Estimates, from a fitted model

Columns: ML-estimated fundamental gap [eV]; ML-estimated Debye temperature θ_D [kelvins]
Ba2YPd3O7 = 1.0, 350
RbIn2Ag3Te5 = 1.1, 140
Rb5Na2Tl2Cl13 = 3.3, 170
Na6Mn3SnBr2Cl12 = 3.6, 220
TlNaSe2 = 1.5, 160
RbLu(WSe4)2 = 1.3, 140
Zn0.89Hg0.11Se = 1.9, 250
Rb3Na(CrO4)2 = 2.9, 270
Na4Mg0.8Zn0.2Si2Se6 = 2.9, 230
LiHB6 = 2.5, 1000
PRhAu0.2S0.8 = 1.0, 350
GaHf4S8 = 1.3, 270
BaTl2GeS4 = 2.5, 170
Cd2Hg2P2Cl3 = 2.2, 170
Lu0.56Dy0.44VO4 = 3.6, 410
Na2Sb = 0.74, 220
Mn3Sr2O8 = 1.7, 470
CsPtCl6 = 2.0, 140
Bi2O2.75S0.25 (P2_1/c) = 2.5, 210
Ir0.95Mn0.05Sb2 = 0.58, 300
Sm2AgBiS5 = 1.5, 240
Tl4(ZrSe5)3 = 1.1, 170
CdBa4Se4S = 2.7, 200
Cr1.94Sc0.1Se3 = 0.74, 280
Te3Bi0.24Sb1.76 = 0.21, 170
RbGeBr0.05Cl2.95 = 3.7, 160
Ti(WO4)2 = 3.4, 340
Y4OsCl4 = 0.8, 250
La3MoO7 = 1.8, 390
Pb0.97Mg0.03S = 0.50, 190
MnHgI4 = 2.8, 100
Si0.3Ge0.7S2 = 3.5, 270